ordered MgTe₀.₅Se₀.₅ in I4̄2d, Se interstitial, in the growth limit that most favours this defect by ML-r2SCAN+rVV10 with HSE06 band edges (remark: further charges may be stable) → formation energy with the Fermi level at midgap 2.1 eV
ordered Ba₀.₂Sr₀.₄Ca₀.₄TiO₃ in Immm, Pb-for-Ba substitution, in the growth limit that most favours this defect by ML-r2SCAN with HSE06 band edges (remark: further charges may be stable) → formation energy with the Fermi level at midgap 0.5 eV
Fe1 Pt1 Sn2 Ta2 in I4̄2d, B-for-Sn substitution, in the growth limit that most favours this defect by ML-r2SCAN with HSE06 band edges (remark: further charges may be stable) → formation energy with the Fermi level at midgap 4.0 eV
ordered BeTe₀.₇₅Se₀.₂₅ in P4̄m2, interstitial Au, in the growth limit that most favours this defect by ML-r2SCAN with HSE06 band edges (remark: further charges may be stable) → formation energy with the Fermi level at midgap 2.5 eV
La1 O5 Tc1 in Cmcm, La interstitial, in the growth limit that most favours this defect by ML-r2SCAN with HSE06 band edges (remark: further charges may be stable) → formation energy with the Fermi level at midgap 0.7 eV
Bi1 Nb7 O19 in C2/m, N-for-O substitution, in the growth limit that most favours this defect by ML-r2SCAN with HSE06 band edges (remark: further charges may be stable) → formation energy with the Fermi level at midgap 3.0 eV
Ga1 O6 Sc3 in P1̄, interstitial B by an ML model of the study of a defect (r2SCAN, against HSE06's band edges, with one trapped carrier's self-interaction removed) (remark: further charges may be stable) → defect formation energy E_f (E_F at midgap, most favorable chemical potentials) 2.1 eV
Mg3 N4 W1 in Pmn2₁, C-for-N substitution, in the growth limit that most favours this defect by ML-r2SCAN with HSE06 band edges (remark: further charges may be stable) → formation energy with the Fermi level at midgap 1.9 eV
MgBe2S3 in Cc, Si on S's site by an ML model of the study of a defect (r2SCAN, against HSE06's band edges) (remark: further charges may be stable) → defect formation energy E_f (E_F at midgap, most favorable chemical potentials) 3.1 eV
scandium orthoarsenate in I4₁/amd, N-for-O substitution, in the growth limit that most favours this defect by ML-r2SCAN with HSE06 band edges (remark: further charges may be stable) → formation energy with the Fermi level at midgap 3.5 eV
calcium bismuth tantalate in Cmc2₁, Pb-for-Bi substitution, in the growth limit that most favours this defect by ML-r2SCAN with HSE06 band edges (remark: further charges may be stable) → formation energy with the Fermi level at midgap 0.3 eV
Ba2 O5 Tl2 in C2/m, interstitial Co by an ML model of the study of a defect (r2SCAN, against HSE06's band edges) (remark: further charges may be stable) → defect formation energy E_f (E_F at midgap, most favorable chemical potentials) 0.6 eV
C₁₂H₁₆O₄ in P1̄, C vacancy defect, in the growth limit that most favours this defect by ML-r2SCAN with HSE06 band edges (remark: further charges may be stable) → formation energy with the Fermi level at midgap 0.6 eV
Cu2InSbS4 in I-4, Sb on In's site, in the growth that favours it most by ML-r2SCAN with HSE06 band edges (remark: further charges may be stable) → formation energy with the Fermi level at midgap 0.7 eV
ScSbSe3 in P21/m, Al on Sc's site, in the growth that favours it most by ML-r2SCAN+rVV10 with HSE06 band edges (remark: further charges may be stable) → formation energy with the Fermi level at midgap 0.2 eV
ordered Ga₀.₅Al₁.₅O₃ in R3, interstitial H by an ML model of the study of a defect (r2SCAN, against HSE06's band edges, with one trapped carrier's self-interaction removed) (remark: further charges may be stable) → defect formation energy E_f (E_F at midgap, most favorable chemical potentials) 1.6 eV